orthorhombic strontium zinc tungstate in Fdd2
functional: ML-r²SCAN
remark: without LO-TO splitting
ω_max(Γ): 842 1/cm